{"compound": "LiCoPdO4 (lithium cobalt palladium oxide)", "space_group": "Imma", "method": "ML-r2SCAN+U", "distance to the next conduction band [eV]": 0.07}
{"compound": "RbNaMg2As2", "space_group": "P4mm", "method": "ML-r2SCAN+rVV10", "distance to the next conduction band [eV]": 0.81}
{"compound": "CsKRbI3 (cesium potassium rubidium iodide)", "space_group": "Cmcm", "method": "ML-r2SCAN+rVV10", "distance to the next conduction band [eV]": 0.74}
{"compound": "Cs3BaLi6Sb3S10", "space_group": "P4/mmm", "method": "ML-r²SCAN", "distance to the next conduction band [eV]": 0.06}
{"compound": "Rb2NaSi2AgF12", "space_group": "P3", "method": "ML-r²SCAN", "distance to the next conduction band [eV]": 2.68}
{"compound": "Ra(PF6)Cl", "space_group": "R3m", "method": "ML-r²SCAN", "distance to the next conduction band [eV]": 1.58}
{"compound": "Na6BiNb5F36", "space_group": "F-43m", "method": "ML-r²SCAN", "distance to the next conduction band [eV]": 0.12}
{"compound": "Ba7P4MoO20", "space_group": "P3m1", "method": "ML-r²SCAN", "distance to the next conduction band [eV]": 0.07}
{"compound": "NaLi3V4N8", "space_group": "P42", "method": "ML-r²SCAN", "distance to the next conduction band [eV]": 0.14}
{"compound": "ZnInAlF6 (zinc indium aluminum fluoride)", "space_group": "Imma", "method": "ML-r²SCAN", "distance to the next conduction band [eV]": 0.40}
{"compound": "SrH2 (strontium hydride)", "space_group": "Pnma", "method": "ML-r²SCAN", "distance to the next conduction band [eV]": 0.17}
{"compound": "Cu2GeSnSe4", "space_group": "I-42m", "method": "ML-r2SCAN+rVV10", "distance to the next conduction band [eV]": 0.84}
{"compound": "KNaP7PbS7", "space_group": "P21", "method": "ML-r2SCAN+rVV10", "distance to the next conduction band [eV]": 0.00}
{"compound": "Ba12Tl3AgF28 (barium thallium silver fluoride)", "space_group": "C2/m", "method": "ML-r²SCAN", "distance to the next conduction band [eV]": 0.27}
{"compound": "Mg2Zn7F18 (magnesium zinc fluoride)", "space_group": "P-1", "method": "ML-r²SCAN", "distance to the next conduction band [eV]": 2.62}
{"compound": "Tl3Bi2YS6 (thallium bismuth yttrium sulfide)", "space_group": "C2/m", "method": "ML-r2SCAN+rVV10", "distance to the next conduction band [eV]": 0.71}
{"compound": "Sr5Ti2N6 (strontium titanium nitride)", "space_group": "C2/c", "method": "ML-r2SCAN+rVV10", "distance to the next conduction band [eV]": 0.42}
{"compound": "Al2Ni(CS3)2", "space_group": "P-4m2", "method": "ML-r2SCAN+rVV10", "distance to the next conduction band [eV]": 0.23}
{"compound": "Li2MgHfSe4 (lithium magnesium hafnium selenide)", "space_group": "I-4m2", "method": "ML-r²SCAN", "distance to the next conduction band [eV]": 1.20}
{"compound": "RbSrAs", "space_group": "P-4c2", "method": "ML-r2SCAN+rVV10", "distance to the next conduction band [eV]": 0.91}
{"compound": "ScBeCF", "space_group": "P3", "method": "ML-r²SCAN", "distance to the next conduction band [eV]": 0.48}
{"compound": "Tl3Np2O7 (thallium neptunium oxide)", "space_group": "I4/mmm", "method": "ML-r²SCAN", "distance to the next conduction band [eV]": 0.04}
{"compound": "K2SO3(SeO3)", "space_group": "Pnma", "method": "ML-r²SCAN", "distance to the next conduction band [eV]": 0.02}
{"compound": "K2Li2HfS4", "space_group": "C2/m", "method": "ML-r²SCAN", "distance to the next conduction band [eV]": 1.72}
{"compound": "Cs3SrY2Ag3I12", "space_group": "P2/c", "method": "ML-r2SCAN+rVV10", "distance to the next conduction band [eV]": 0.04}
{"compound": "CsCdP3O9", "space_group": "Pnma", "method": "ML-r²SCAN", "distance to the next conduction band [eV]": 0.55}
{"compound": "Ta2Ir2GaP (tantalum iridium gallium phosphide)", "space_group": "I-42d", "method": "ML-r²SCAN", "distance to the next conduction band [eV]": 0.11}
{"compound": "Sr5P2OS", "space_group": "Cmc21", "method": "ML-r2SCAN+rVV10", "distance to the next conduction band [eV]": 0.35}
{"compound": "Cs2AgBiF6", "space_group": "Fm-3m", "method": "ML-r²SCAN", "distance to the next conduction band [eV]": 1.33}
{"compound": "C14H28Cl2O4", "space_group": "P-1", "method": "ML-r2SCAN+rVV10", "distance to the next conduction band [eV]": 0.20}
{"compound": "KYGeO4", "space_group": "P21", "method": "ML-r2SCAN+rVV10", "distance to the next conduction band [eV]": 1.13}
{"compound": "SrPdBr6 (strontium palladium bromide)", "space_group": "C2/m", "method": "ML-r2SCAN+rVV10", "distance to the next conduction band [eV]": 0.57}